# Approximate values from a learned model (not first-principles results)

With ML-r²SCAN+rVV10, we obtain for Cs₂LiVS₄ (Fddd) (remark: without LO-TO splitting) a top optical phonon of 515 cm-1.
With ML-HSE06 with spin–orbit coupling, we obtain for the Al₀.₀₆₂₅Ga₀.₉₃₇₅As₀.₅Sb₀.₅–CdSe heterointerface, (001) orientation, at the in-plane lattice constant of InP (remark: this method failed a lab check) a hole barrier from the first layer into the second of 1.10 eV.
Calculations on amorphous Se74Ta26 oxide with ML-r2SCAN meta-GGA (remark: a learned potential made the glass) yield a formation energy of -1.87 eV/atom.
With ML-r²SCAN+rVV10, we obtain for ML SnSe/1T-TaSe₂ a unrelaxed work of separation of 0.39 J/m².
With ML-r2SCAN meta-GGA, we obtain for Sc₉Cu₂Ag₉Ge₃S₂₅ (P6₃) a static permittivity of 15.3.
Calculations on LaPb3 on GaN(000-1) with ML-r²SCAN with HSE06 band edges (remark: this method failed a lab check) yield an electron barrier of 1.22 eV.
Calculations on K₄Hf₁₂Cd₃N₁₁(101̄4) surface (R3m) with ML-r2SCAN meta-GGA yield a surface energy of 1.05 J/m2.
Calculations on HfGe (P2₁3) with ML-r2SCAN meta-GGA yield an energy of formation of -0.54 eV/atom.
With ML-r²SCAN+rVV10, we obtain for Ba₃NpS₆ (R3̄c) a mean electron mass of 9.0 m_e.
With ML-r²SCAN+U, we obtain for ferrous tantalate (C2/c) (at 300 K) an isotopically pure lattice thermal conductivity of 4.9 W/(m K).
With ML-r²SCAN with HSE06 band edges, we obtain for O on S's site in Na2S (Fm-3m) (remark: further charges may be stable) a transition level above valence band (+1/0) of 0.62 eV.
With ML-r2SCAN meta-GGA, we obtain for Hf2Sc2Re2AgW2 (R-3m) a plasma frequency of 3.64 eV.